formula, space group, functional, imaginary dielectric function ε2 (interband only) at 5 eV
orthorhombic Sc₆NiGa₅, No. 65, ML-DFT (r2SCAN), 8.7
hexagonal Nb₂VCo₃, No. 194, ML-DFT (r2SCAN), 10.7
tetragonal Rh₅BiAs, No. 123, ML-DFT (r2SCAN), 7.63
cubic MgZrRhGa, No. 216, ML-DFT (r2SCAN), 11.0
rhombohedral BaTi₂Se₅, No. 160, ML-DFT (r2SCAN), 7.70
rhombohedral Ca₂La₂Pt₃, No. 166, ML-DFT (r2SCAN), 7.83
orthorhombic Sr₂Ni₃As, No. 69, ML-DFT (r2SCAN), 4.12
tetragonal Zn₅CuIn₄, No. 123, ML-DFT (r2SCAN), 1.63
Nb2V2GePd, I-4m2, ML-DFT (r2SCAN), 10.4
orthorhombic LaYPd₂, No. 63, ML-DFT (r2SCAN), 7.72
hexagonal AgAu₅Rh₃, No. 193, ML-DFT (r2SCAN), 5.64
tetragonal Pt₇InCu₂, No. 139, ML-DFT (r2SCAN), 5.30
monoclinic Ag₄Ga₅Sb, No. 10, ML-DFT (r2SCAN), 3.41
hexagonal Ta₃V₂B₁₂, No. 191, ML-DFT (r2SCAN), 9.3
cubic MgTiMn₂, No. 225, ML-DFT (r2SCAN), 6.99
cubic CaGdHg₂, No. 225, ML-r2SCAN+rVV10, 5.27